Calculated results with some random noise added

crystal	space group	case	theory	remark	result
monoclinic HfO2	P21/c	interstitial F next to interstitial H	approximate HSE06	F_i–H_i can rearrange into a lower defect; F_i can rearrange into a lower defect	pair binding energy ((F_i–H_i)^2- from F_i^- + H_i^-, positive means attraction) 0.32 eV
zinc-blende SiC	-	boron-hydrogen pair (B_C–H_i)	approximate HSE06	-	pair binding energy (neutral pair from neutral constituents, positive means attraction) 3.54 eV
zinc-blende InP	F-43m	C on P's site next to a vacancy of In	approximate HSE06	C_P–v_In(+3) can rearrange into a lower defect; C_P–v_In can rearrange into a lower defect; v_In(0) can rearrange into a lower defect; the host may rearrange around v_In(0); v_In can rearrange into a lower defect	pair binding energy (Fermi level at the valence band maximum, positive means attraction) 2.63 eV
anatase TiO2	#141	yttrium-vacancy pair (Y_Ti–V_O)	approximate HSE06	Y_Ti–v_O(+1) is lower with its parts further apart	pair binding energy ((Y_Ti–V_O)^+ from Y_Ti^- + V_O^2+, positive means attraction) -0.02 eV
β-Ga2O3	C2/m	Al on Ga's site next to a vacancy of O	approximate HSE06	Al_Ga–v_O(+2) has rearranged away from the named sites	(2+/0) thermodynamic transition level above the valence band edge 2.64 eV
GaSb	F-43m	Sc migration by the vacancy mechanism, zinc-blende, on Ga's site, paired with a vacancy of Ga, charge -3	approximate r2SCAN	-	three-dimensional migration energy 1.73 eV
alpha-Al2O3	#167	gallium-zirconium pair (Ga_Al–Zr_Al)	approximate HSE06	some electrons of Ga_Al–Zr_Al(-2) may be the host's own; some electrons of Ga_Al(-2) may be the host's own	pair binding energy ((Ga_Al–Zr_Al)^2- from Ga_Al^2- + Zr_Al^0, positive means attraction) 1.06 eV
bixbyite In2O3	-	molybdenum interstitial migration, 3+ charge state, unpaired electrons: 3	approximate HSE06	At the lowest form or the saddle a carrier is only weakly bound, and spreads over much of the supercell	three-dimensional migration energy 2.48 eV
bixbyite Sc2O3	-	phosphorus interstitial migration, 1- charge state	approximate r2SCAN	-	three-dimensional migration energy 1.25 eV
InGaZnO4	P2/m	Hf on In's site next to Li on Zn's site, an ordered alloy	approximate HSE06	-	pair binding energy (Fermi level at the conduction band minimum, positive means attraction) 0.32 eV
beta-Si3N4	-	carbon-oxygen pair (C_N–O_N)	approximate HSE06	-	(+/0) thermodynamic transition level above the valence band edge 1.02 eV
c-Si	-	aluminum-germanium pair (Al_Si–Ge_Si)	approximate HSE06	-	pair binding energy (Fermi level at the conduction band minimum, positive means attraction) 0.35 eV
A-type La2O3	-	lanthanum–oxygen divacancy (V_La–V_O)	approximate HSE06	-	pair binding energy ((V_La–V_O)^3- from V_La^3- + V_O^0, positive means attraction) -0.48 eV
w-AlN	-	silicon-vacancy pair (Si_Al–V_Al)	approximate HSE06	-	(2+/+) thermodynamic transition level above the valence band edge 0.32 eV
alpha-quartz SiO2	P3221	C on O's site next to C on Si's site	approximate HSE06	-	pair binding energy ((C_O–C_Si)^+ from C_O^+ + C_Si^0, positive means attraction) 4.01 eV
hexagonal GaN	-	germanium-phosphorus pair (Ge_Ga–P_N)	approximate HSE06	-	pair binding energy (Fermi level at the conduction band minimum, positive means attraction) 0.31 eV
hcp Co	-	migration of the Ti_Co–V_Co pair	approximate r2SCAN	-	three-dimensional migration energy 1.39 eV
bulk 2H-MoS2	-	cobalt interstitial migration, 1+ charge state, unpaired electrons: 2	approximate HSE06	-	migration barrier within the (0 0 1) plane 0.02 eV
wurtzite ZnO	#186	copper-hydrogen pair (Cu_Zn–H_i)	approximate HSE06	-	pair binding energy ((Cu_Zn–H_i)^+ from Cu_Zn^0 + H_i^+, positive means attraction) 0.51 eV
hexagonal BN	-	gold interstitial migration, 1- charge state	approximate r2SCAN	-	migration barrier within the (0 0 1) plane 0.82 eV
Cu2O	#224	zinc-vacancy pair (Zn_Cu–V_O)	approximate HSE06	-	pair binding energy ((Zn_Cu–V_O)^- from Zn_Cu^- + V_O^0, positive means attraction) 0.29 eV
rhombohedral LaAlO3	-	hafnium interstitial migration, 2+ charge state, unpaired electrons: 2	approximate r2SCAN	In HSE06 the form with 0 unpaired electrons is 0.05 eV lower, and its own barrier is 2.66 eV	three-dimensional migration energy 2.74 eV
m-ZrO2	-	strontium-yttrium pair (Sr_Zr–Y_Zr)	approximate HSE06	the host may rearrange around Sr_Zr–Y_Zr(-1)	(−/3−) thermodynamic transition level below the conduction band edge 3.48 eV
MgO	Fm-3m	Ga on Mg's site next to Ti on Mg's site	approximate HSE06	-	(3+/2+) thermodynamic transition level above the valence band edge 2.99 eV